Estimates, from a fitted model

# ML-estimated average atomic volume [Å³]
InCr5.4Co0.6Ge6 is 14.74
Dy4W4O11 is 12.49
K3DyGe2O7 is 16.51
KMgAs3O9 is 13.89
F3O2Pt2 is 12.19
RbAl3PtBr9 is 32.4
B2K3O12V3 is 13.90
K9Rb3Nd3B7O21 is 15.94
RbY5S8 is 25.5
H7Ni6SeICl2O3 is 13.12
DySnIr is 20.8
Sn3Tb5I is 27.6
K0.3Li0.7ZnP3O9 is 12.60
Ba2ZnRuO6 [Fm-3m] is 13.42
NH8PbC3PBi6 is 18.28
CaSr2GaN3 is 17.81